{"formula": "Ru(0001)/single-layer Bi2Se3 contact", "xc": "ML-r2SCAN+rVV10 with HSE06 band edges", "remark": "this method failed a lab check", "n-SBH [eV]": -0.8}
{"formula": "Pt(100)/single-layer SnO contact", "xc": "ML-r2SCAN+rVV10 with HSE06 band edges", "remark": "this method failed a lab check", "n-SBH [eV]": 2.0}
{"formula": "Cr(110)/single-layer Sb2Te3 contact", "xc": "ML-r2SCAN+rVV10 with HSE06 band edges", "remark": "this method failed a lab check", "n-SBH [eV]": -0.2}
{"formula": "Sn(100)/single-layer MoSi2N4 contact", "xc": "ML-r2SCAN+rVV10 with HSE06 band edges", "remark": "this method failed a lab check", "n-SBH [eV]": 0.4}